Co47NiGa16 (Fmm2) by ML-r2SCAN => E_form -0.08 eV atom⁻¹
amorphous SiTaYON (24.3 at.% Si, 8.2 at.% Ta, 1.7 at.% Y, 53.9 at.% O and 11.8 at.% N) by an ML model of a learned potential => specific mass 3.81 g/cm^3
amorphous Si51La27Al22 oxide by ML-r2SCAN (remark: a learned potential made the glass) => ΔE_form -3.20 eV atom⁻¹
NiSr2O4 (Pbam, orthorhombic) by ML-HSE06 with spin-orbit coupling where it matters => electron effective mass m* 1.79 m_e
amorphous SiLaTaON (23.6 at.% Si, 10.9 at.% La, 1.8 at.% Ta, 54.8 at.% O and 8.9 at.% N) by an ML model of a learned potential => specific mass 4.05 g/cm^3
amorphous Ta0.9Al0.1O2.4 on Si by ML-r²SCAN with hybrid band edges (remark: a learned potential made the glass; this method failed a lab check) => conduction band offset (barrier for electrons) 0.63 eV
ScLiNa2Cl6 (R3, rhombohedral) by ML-r2SCAN => mh* 5.9 m_e
amorphous SiTaYON (15.1 at.% Si, 14.4 at.% Ta, 5.6 at.% Y, 46.1 at.% O and 18.8 at.% N) by an ML model of a learned potential => specific mass 5.41 g/cm^3